Estimates for ideal, clean interfaces

Mo5Si3 (110) deposited on ScNi2 (110) by ML-estimated r²SCAN+rVV10 => work of separation 4.5 J/m²
I4/m Nb5Te4(110) on Pbcn FeAl3Si2(100) by ML-estimated r²SCAN+rVV10 => work of separation 0.95 J/m²